# Properties predicted by machine learning for materials that may not exist (not calculations)

Calculations on the amorphous ZrO2/crystalline Sc3NbN4 interface with ML-r2SCAN meta-GGA (remark: a learned potential made the glass) yield an unrelaxed work of separation of 2.17 J m⁻².
Calculations on the amorphous HfO2/crystalline TiN interface with ML-r2SCAN meta-GGA (remark: a learned potential made the glass) yield an unrelaxed work of separation of 1.80 J m⁻².
With ML-r2SCAN meta-GGA, we obtain for the amorphous SiO2/PtSr interface (remark: a learned potential made the glass) an unrelaxed work of separation of 1.69 J m⁻².
Calculations on AuCa on amorphous ZrO2 with ML-r2SCAN meta-GGA (remark: a learned potential made the glass) yield an unrelaxed work of separation of 2.45 J m⁻².
Calculations on the amorphous Al2O3/crystalline BeZr interface with ML-r2SCAN meta-GGA (remark: a learned potential made the glass) yield an unrelaxed work of separation of 3.76 J m⁻².
With ML-r2SCAN meta-GGA, we obtain for the amorphous ZrO2/AuZr interface, interfacial oxygen 7 nm⁻² (remark: a learned potential made the glass) an unrelaxed work of separation of 4.06 J m⁻².
Calculations on the amorphous HfO2/CoTa interface, interfacial oxygen 4.5 nm⁻² with ML-r2SCAN meta-GGA (remark: a learned potential made the glass) yield an unrelaxed work of separation of 3.35 J m⁻².
Calculations on the amorphous HfSiO4/PtTl interface with ML-r2SCAN meta-GGA (remark: a learned potential made the glass) yield an unrelaxed work of separation of 0.27 J m⁻².
Calculations on largely disordered LuTi on amorphous ZrO2 with ML-r2SCAN meta-GGA (remark: a learned potential made the glass) yield an unrelaxed work of separation of 5.19 J m⁻².
Calculations on the amorphous ZrO2/crystalline Ti3HfC4 interface with ML-r2SCAN meta-GGA (remark: a learned potential made the glass) yield an unrelaxed work of separation of 1.99 J m⁻².
Calculations on CaY on amorphous Al2O3 with ML-r2SCAN meta-GGA (remark: a learned potential made the glass) yield an unrelaxed work of separation of 3.30 J m⁻².
Calculations on the amorphous HfO2/Be3Tl interface with ML-r2SCAN meta-GGA (remark: a learned potential made the glass) yield an unrelaxed work of separation of 2.51 J m⁻².
With ML-r2SCAN meta-GGA, we obtain for the amorphous Al2O3/crystalline Cu3Ta interface (remark: a learned potential made the glass) an unrelaxed work of separation of 2.34 J m⁻².
Calculations on the amorphous Al2O3/largely disordered PtY interface with ML-r2SCAN meta-GGA (remark: a learned potential made the glass) yield an unrelaxed work of separation of 3.61 J m⁻².
Calculations on the amorphous ZrO2/MnSb interface with ML-r2SCAN meta-GGA (remark: a learned potential made the glass) yield an unrelaxed work of separation of 0.33 J m⁻².
Calculations on the amorphous Al2O3/Sb interface with ML-r2SCAN meta-GGA (remark: a learned potential made the glass) yield an unrelaxed work of separation of 0.23 J m⁻².
With ML-r2SCAN meta-GGA, we obtain for AlMg on amorphous ZrO2 (remark: a learned potential made the glass) an unrelaxed work of separation of 2.01 J m⁻².
With ML-r2SCAN meta-GGA, we obtain for the amorphous HfO2/TlTi interface (remark: a learned potential made the glass) an unrelaxed work of separation of 1.56 J m⁻².
With ML-r2SCAN meta-GGA, we obtain for the amorphous Al2O3/Hf3Ba interface (remark: a learned potential made the glass) an unrelaxed work of separation of 2.21 J m⁻².
With ML-r2SCAN meta-GGA, we obtain for the amorphous HfSiO4/V3Pt interface (remark: a learned potential made the glass) an unrelaxed work of separation of 1.90 J m⁻².
With ML-r2SCAN meta-GGA, we obtain for Y3Be on amorphous HfO2 (remark: a learned potential made the glass) an unrelaxed work of separation of 3.88 J m⁻².
With ML-r2SCAN meta-GGA, we obtain for PdMg on amorphous HfO2 (remark: a learned potential made the glass) an unrelaxed work of separation of 2.01 J m⁻².
With ML-r2SCAN meta-GGA, we obtain for the amorphous SiO2/CrTa interface (remark: a learned potential made the glass) an unrelaxed work of separation of 2.23 J m⁻².
With ML-r2SCAN meta-GGA, we obtain for crystalline Sr3Nb on amorphous ZrO2 with 2 O/nm² between them (remark: a learned potential made the glass) an unrelaxed work of separation of 3.58 J m⁻².